Estimated by a model fitted to DFT

Q: What does surrogate r2SCAN+rVV10 give for F-43m HfPdSn(100) on Pm-3m RbCaF3(100)?
A: The W_sep is 0.94 J/m^2.

Q: What does surrogate r2SCAN+rVV10 give for the hexagonal NiSb (10-10)/tetragonal Cu₂ZnGeS₄ (110) interface (remark: this method failed a lab check: work of separation)?
A: The W_sep is 0.77 J/m^2.

Task: estimate the surrogate r2SCAN+rVV10 result for the body-centered cubic Mo (110)/monoclinic CoGe (001) interface.
Answer: W_sep 4.34 J/m^2

Task: estimate the surrogate r2SCAN+rVV10 result for the hexagonal WC (10-10)/trigonal Ti₂O (01-11) interface.
Answer: W_sep 5.17 J/m^2

Q: What does surrogate r2SCAN+rVV10 give for the cubic TaC (100)/orthorhombic MoGe₂ (001) interface?
A: The W_sep is 2.67 J/m^2.

Task: estimate the surrogate r2SCAN+rVV10 result for RhSi (110) (FeSi type) covered by Pt (001) (remark: this method has passed no lab check, and failed one on pairs that react).
Answer: W_sep 4.09 J/m^2

Q: What does surrogate r2SCAN+rVV10 give for the hexagonal MoSe₂ (0001)/orthorhombic BaAu₂P₄ (011) interface?
A: The W_sep is 0.36 J/m^2.

Q: What does surrogate r2SCAN+rVV10 give for the cubic LaRh₂ (110)/monoclinic ZrSe₃ (001) interface (remark: this method failed a lab check: work of separation)?
A: The W_sep is 1.93 J/m^2.

Task: estimate the surrogate r2SCAN+rVV10 result for the orthorhombic Y₄C₅ (010)/Cu3Au-type VIr₃ (100) interface.
Answer: W_sep 4.34 J/m^2

Task: estimate the surrogate r2SCAN+rVV10 result for the cubic YZn (110)/tetragonal Hf₃Si₂ (100) interface.
Answer: W_sep 2.67 J/m^2

Q: What does surrogate r2SCAN+rVV10 give for YSi (111) (CrB type) covered by Pb (111) (remark: this method has passed no lab check, and failed one on pairs that react)?
A: The W_sep is 1.17 J/m^2.

Q: What does surrogate r2SCAN+rVV10 give for the pyrite CuS₂ (100)/hexagonal AuSn (10-10) interface?
A: The W_sep is 0.78 J/m^2.

Q: What does surrogate r2SCAN+rVV10 give for R32 Ni3Se2(01-12) on I-42d CuInSe2(101) (remark: this method failed a lab check: work of separation)?
A: The W_sep is 0.46 J/m^2.

Q: What does surrogate r2SCAN+rVV10 give for Ti-ended Ti₂SnC (0001) (211 MAX type) covered by Cu (111) (remark: this method has passed no lab check, and failed one on pairs that react)?
A: The W_sep is 4.16 J/m^2.

Q: What does surrogate r2SCAN+rVV10 give for YSi (111) (CrB type) covered by Au (001) (remark: this method has passed no lab check, and failed one on pairs that react)?
A: The W_sep is 2.5 J/m^2.

Q: What does surrogate r2SCAN+rVV10 give for the cubic ZnS (110)/cubic MgSe₂ (100) interface?
A: The W_sep is 0.4 J/m^2.